These calculated values have been blurred a little, so none is exact

approximate r2SCAN gives migration of interstitial carbon in CoSi2 (Fm-3m) (fluorite-type) (remark: The final single points moved r2SCAN's barrier by -0.31 eV, so it depends on the k-points, or on which electronic state a run finds; In r2SCAN a form with the displaced host atom further from the guest, or the host further rearranged, lies up to 0.5 eV below the lowest compact form) a migration barrier (at least along [0 1 1]) of 0.85 eV. approximate r2SCAN gives the In interstitial in the +3 charge state in CaF2 (fluorite-type) (remark: r2SCAN's barrier changed by -0.52 eV from the smaller supercell to the larger, so it may not be converged in the cell's size; In r2SCAN a form with the displaced host atom further from the guest, or the host further rearranged, lies up to 0.4 eV below the lowest compact form; The lowest form's or the saddle's largest moves, in the smaller cell and then in HSE06, add up to over 0.8 Å, so HSE06's value is less sure) a migration energy (in all three dimensions) of 2.44 eV. approximate HSE06 gives the +2 state of mobile interstitial Pt in LaAlO3 (R-3c) (rhombohedral) a rate-limiting migration barrier (in all three dimensions) of 4.35 eV. approximate r2SCAN predicts that the -1 state of N on the O site paired with a O vacancy in SnO (P4/nmm) (tetragonal) (remark: In r2SCAN, at the highest saddle, a mostly filled level lies 0.15 eV above the host's conduction edge, so with that method's gap the defect may not hold this charge there) has a migration barrier (within the (0 0 1) plane) of 1.74 eV.